Rough figures, taken from calculations and perturbed at random.

Approximate r2SCAN+rVV10 | cubic ZnS(110) with a hexagonal Zr5Si3(10-10) overlayer (remark: this method failed a lab check: work of separation) | work of separation | 2.32 J/m²
Approximate r²SCAN | Ga incorporated on the Al sublattice next to C incorporated on the Al sublattice in alpha-Al2O3 (remark: C_Al–Ga_Al(-1) has rearranged away from the named sites) | metastable transition level above valence band (0/-1) | 4.48 eV
For vacancy-assisted diffusion of substitutional Sn on La sites in hexagonal La2O3 (doubly negative), the top of the highest hop in which the guest moves expected from approximate HSE06 is 1.3 eV.
The transition level above valence band (+2/+1) for F incorporated on the S sublattice next to Cl incorporated on the S sublattice in 2H-MoS2 (remark: Cl_S–F_S(+2) has its parts in two layers), according to approximate r²SCAN, is about 0.30 eV.
The approximate HSE06 prediction for the binding energy (positive if they attract) (Fermi level at the conduction band's bottom) of Zr on Si's site next to interstitial Na in alpha-quartz SiO2 (P3221) (remark: the host may rearrange around Zr_Si–Na_i(-1); the host may rearrange around Na_i(-1)) is about 0.83 eV.
When an interstitial F atom at the Si0.5Ge0.5-on-Si(110) interface (at a coverage of 0.6 × 10¹⁴ atoms cm⁻²) (remark: the alloy is an ordered stand-in) is treated with approximate r²SCAN, the segregation energy (from the interior of Si0.5Ge0.5) is 0.05 eV.
The approximate r²SCAN result for the metastable transition level above valence band (+3/+2) of N on O's site next to a vacancy of O in cubic Y2O3 (Ia-3) is 1.1 eV.
Estimated binding energy (positive if they attract) (between neutral defects) for H in an interstitial position next to Se incorporated on the As sublattice in ZB GaAs (approximate HSE06): about 2.26 eV.
In the approximate r²SCAN description of Fe in place of Al or Ga at the interface of AlAs on GaAs(001) (1.56×10¹⁴ per cm²), the energy relative to the main interface site (in place of Ga, in the interior of GaAs) is about -0.03 eV.
Result for Si incorporated on the Ge sublattice next to Ga incorporated on the Ge sublattice in rutile GeO2 (P42/mnm, No. 136), approximate HSE06 level, binding energy (positive if they attract) (Ga_Ge(-1) + Si_Ge(0) → Ga_Ge–Si_Ge(-1)): -0.03 eV.
Going by approximate r²SCAN, the migration barrier (in all three dimensions) for Co interstitial migration in zinc-blende CdTe (doubly positive, unpaired electrons: 3) should be 0.53 eV.
The metastable transition level above valence band (0/-1) obtained with approximate HSE06 for N on O's site next to Sr on La's site in hexagonal La2O3 (P-3m1) (remark: the host may rearrange around N_O–Sr_La(0)) is 2.10 eV.
Evaluating the conduction offset (film less substrate) for the cubic BaZrO3(110)/monoclinic BiScO3(010) heterointerface with approximate r2SCAN+rVV10 with HSE06 band edges gives 0.85 eV.
The approximate r²SCAN number for the segregation energy (from the interior of GaAs) of S_As or S_P at the In0.5Ga0.5P/GaAs(001) interface (at a coverage of 0.78 × 10¹⁴ atoms cm⁻²) is -0.14 eV.
If you need the migration barrier (within the (0 0 1) plane) for vacancy-assisted diffusion of substitutional Sc on Zn sites in wurtzite ZnO (singly negative), approximate r²SCAN gives about 1.2 eV.
Within the approximate r2SCAN+rVV10 approximation, the work of separation for P63/mcm Hf5Si3(10-10) on P63mc GaN(11-20) (remark: this method failed a lab check: work of separation) takes the value about 3.0 J/m².
With approximate r2SCAN+rVV10 with HSE06 band edges, the hole barrier from the lower sheet into the upper for Mo0.25W0.75Te2 on HfSSe (remark: unreliable, as it has next to no gap; this method failed a lab check: barrier for holes) is -1.2 eV.
Evaluating the top of the highest hop in which the guest moves for vacancy-assisted diffusion of substitutional Si on Ti sites in rutile TiO2 (net charge -4) with approximate r²SCAN gives about 1.9 eV.
